Machine-learning estimates for known or invented materials

HfBa2Te2S2 (I4/mmm) was studied in ML-r2SCAN+rVV10, where its predicted least direct gap slope with log volume equals 3.0 eV. Within ML-r2SCAN+rVV10, IrNi2Cu3In4Zn8 (I-4m2) is found to have a net moment of 0.00 μB/atom.